Estimates, from a fitted model

# ML-estimated band gap [electron volts]; ML-estimated Debye characteristic temperature [K]; ML-estimated modulus of compression [gigapascals]
AgGaGe5Te12 0.51 172 30.3
Tl2Sn1.37Si0.63S5 (#15) 2.12 159 19.8
Bi0.6Sb1.4Te2S 0.33 182 42.0
cadmium bismuth aluminum oxide Cd1.07Bi1.358Al0.582O4 2.82 285 84
S0.46Se0.54 2.12 149 10.6
aluminum gallium nitride Al0.68Ga0.32N 4.95 805 204
iron barium oxide FeBa2O3 1.51 307 79
FeAg0.2Cd0.8O2 1.86 360 143